Wherever a method is named below, the value is a machine-learned estimate of what it would give, not a calculation or measurement. Some random noise has been added.

ML-HSE06 predicts the binding energy for Ta at a site normally held by Be and Cu substituting for Be in adjacent positions in the BeO lattice (remark: all defects neutral) to be 7.2 eV.
According to ML-HSE06, the defect binding energy (pair and separate parts all uncharged, positive means bound) for Nb at a site normally held by W and the N_i defect in adjacent positions in the bulk 2H-WSe2 lattice equals 0.7 eV.
The ML-r2SCAN number for the relaxed adhesion energy (work per area to split the interface, minimized over which surface keeps the impurity) of a layer of In(101) on a substrate of aluminium diboride-type MgB2(10-11) with N at a coverage of 0.86 ML sandwiched between them (remark: not checked against measurements) is 0.05 J/m².
This section concerns the complex formed when a single Cr interstitial joins the P2V complex in germanium, whose neutral-interstitial binding energy in ML-HSE06 is 3.52 eV.
The ML-HSE06 value of the interstitial trapping energy (energy before capture minus energy after, neutral charge states throughout) for the complex formed when the Fe_i defect joins a vacancy with four Ga on neighbouring lattice sites in silicon is about 1.8 eV.
Within ML-HSE06, the neutral complex binding energy for a complex of As substituting for Ca and an extra W atom between lattice sites at nearest-neighbour separation in fluorite CaF2 comes to about 3.3 eV.
The ML-r2SCAN result for the relaxed work of separation (cost per unit area of detaching the film, with the impurity on the more favourable face) of VN(001) (rock salt structure) coated with Pt(111), with a sheet density of 9.8e14 O atoms per cm² at the boundary (remark: not checked against measurements) is 0.2 J/m².
This section concerns S on the Ge sublattice at the interface of Ge(001) with an overlayer of Nb (bcc) (remark: an idealized interface), whose interface segregation energy (referenced to the dopant inside the semiconductor, negative if the best interface site attracts it) in ML-r2SCAN is -3.8 eV.
Modelling a single Bi atom replacing Si at the interface of Mo (bcc) on Si(111) (remark: an idealized interface) with ML-r2SCAN, one finds that the dopant segregation energy (positive if the dopant prefers the semiconductor interior to every interface site) is about -1.1 eV.
With ML-r2SCAN+rVV10, the work of separation after relaxation for the Sn(100)/KCl(001) (rock salt structure) interface with Cr at 12.0 atoms per nm² (remark: this method failed a lab check: a work of adhesion's change between two substrates) is 0.4 J/m².
The table lists the ML-r2SCAN segregation energy (final minus initial energy as the dopant leaves the semiconductor interior for the best interface site) for interstitial Cu at the plane of contact between alpha-FeSi2 and Si(001) (remark: an idealized interface) as -1.24 eV.
What does ML-HSE06 give for the binding energy (energy released when two neutral defects form a neutral pair) of AlAs containing an interstitial F atom and the N_i defect as nearest neighbours? 1.63 eV.
